Predictions of a model fitted to DFT for real and hypothetical materials (not simulated directly)

With ML-r2SCAN meta-GGA, we obtain for Re3Y on amorphous Al2O3 (remark: a learned potential made the glass; this method failed a lab check) an eWF of 3.47 eV. With ML-r2SCAN meta-GGA, we obtain for the BiSc/a-Al2O3 interface (remark: a learned potential made the glass; this method failed a lab check) an eWF of 3.50 eV. With ML-r2SCAN meta-GGA, we obtain for the Rh/a-Al2O3 interface, with 7 O/nm² at the interface (remark: a learned potential made the glass; this method failed a lab check) an eWF of 6.33 eV. Calculations on the crystalline SnV/a-HfO2 interface, with 2 O/nm² at the interface with ML-r2SCAN meta-GGA (remark: a learned potential made the glass; this method failed a lab check) yield an eWF of 4.20 eV. With ML-r2SCAN meta-GGA, we obtain for the BeTa/a-ZrO2 interface (remark: a learned potential made the glass; this method failed a lab check) an eWF of 3.87 eV. Calculations on the AlTa/a-HfO2 interface with ML-r2SCAN meta-GGA (remark: a learned potential made the glass; this method failed a lab check) yield an eWF of 3.58 eV. Calculations on the NiAg/a-SiO2 interface with ML-r2SCAN meta-GGA (remark: a learned potential made the glass; this method failed a lab check) yield an eWF of 4.00 eV. With ML-r2SCAN meta-GGA, we obtain for the Hf3Cu/a-Al2O3 interface (remark: a learned potential made the glass; this method failed a lab check) an eWF of 3.70 eV.